Rough figures, taken from calculations and perturbed at random

Crystal; Space group; Case; Theory; Remark; Pair binding energy for Fermi level at the host's own trapped hole's level (isolated defects minus complex) [eV]
monoclinic HfO2; P21/c; Al on Hf's site next to Ba on Hf's site; approximate HSE06; "the host may rearrange around Al_Hf–Ba_Hf(0); the host may rearrange around Al_Hf(+1); the host may rearrange around Ba_Hf(+1); a lower state of Ba_Hf(+1) may be missing"; 1.32